Machine-learning estimates, not calculations

According to ML-HSE06, I occupying one As site in the first coordination shell of Be at a site normally held by Ga in zinc-blende GaAs has a binding energy (positive if they attract) (Fermi level at the conduction band's bottom) of 0.71 eV. According to surrogate HSE06, the K_i-Li_i complex in alpha-quartz SiO2 has a binding energy associated with K_i(-1) + Li_i(+1) → K_i–Li_i(0) of 2.09 eV. According to ML-HSE06, one Mn atom in place of a host Ga atom and Se at a site normally held by N on neighbouring sites in wurtzite GaN has a binding energy (positive if they attract) (Fermi level at mid-gap) of 0.87 eV. At the surrogate HSE06 level, substitutional Nb on the Al site next to Cl at an interstitial site in w-AlN shows a binding energy (positive if they attract) (Nb_Al(+1) + Cl_i(+1) → Nb_Al–Cl_i(+2)) of 0.45 eV. At the ML-predicted HSE06 level, N on the O site beside Mo on the Ga site in β-Ga2O3 in C2/m shows a binding energy (attraction positive) for Mo_Ga(0) + N_O(-1) → Mo_Ga–N_O(-1) of 0.08 eV. At the ML-predicted HSE06 level, interstitial Co in the first coordination shell of C occupying one O site in alpha-Al2O3 in R-3c shows a reaction energy gain for C_O(+6) + Co_i(+2) → C_O–Co_i(+8) of -2.97 eV. According to ML-HSE06, the Be_Zn-P_O pair in wurtzite ZnO has a binding energy of the +1 complex of 0.7 eV. According to estimated HSE, Mg on Si's site next to interstitial vanadium (V, which isn't a vacancy) in 4H-SiC in P63mc has a binding energy of the complex for (Mg_Si–vanadiumᵢ)[+2] from Mg_Si[0] + vanadiumᵢ[+2] (positive = bound) of 2.47 eV. At the ML-HSE06 level, one B atom in place of a host Al atom adjacent to Ag substituting for La in rhombohedral LaAlO3 in R-3c shows a stabilization energy of the pair in Ag_La(-2) + B_Al(0) → Ag_La–B_Al(-2) of 0.24 eV. At the surrogate HSE06 level, a complex of a Sc atom occupying a Si site and Sn at a Si site in silicon shows a binding energy of the -1 complex of 0 eV. According to surrogate HSE06, Y on O's site next to Zr on Y's site in bixbyite Y2O3 has a defect-pair binding energy for Y_O(+1) + Zr_Y(+1) → Y_O–Zr_Y(+2) of 0.59 eV. According to ML-predicted HSE06, Al on Ga's site next to interstitial Cl in 3C-GaP has a charge-conserving binding energy for Al_Ga(0) + Cl_i(-1) → Al_Ga–Cl_i(-1) of 0.32 eV. At the ML-estimated HSE06 level, barium at a hafnium site next to substitutional magnesium on the hafnium sublattice in hafnon, HfSiO4 shows a charge-conserving binding energy for Ba_Hf(+1) + Mg_Hf(0) → Ba_Hf–Mg_Hf(+1) of 1.31 eV. According to estimated HSE06, a vacancy on the Si sublattice and the K_i defect side by side in zinc-blende SiGe in F-43m (an ordered alloy) has a binding energy (positive if they attract) (v_Si(-1) + K_i(+1) → v_Si–K_i(0)) of 0.87 eV. According to estimated HSE06, a vacancy on the Mg sublattice in the first coordination shell of Sn on the Mg sublattice in rock-salt MgO has an equilibrium binding energy at the conduction band's bottom of 0.18 eV. At the ML-HSE06 level, the K-on-Sr substitution next to the Si_Sr substitutional defect in tetragonal SrTiO3 shows a charge-neutral pair binding energy of 2.7 eV.